Machine-learning estimates, not calculations

* P6/mmm YGa2(0001) on Cmcm YGe(001): ML-estimated r²SCAN+rVV10 work of separation 1.78 J/m2
* cubic Mo$_3$Si (100) on trigonal SrZn$_2$P$_2$ (0001): ML-estimated r²SCAN+rVV10 (remark: this method failed a lab check: work of separation) work of separation 2.66 J/m2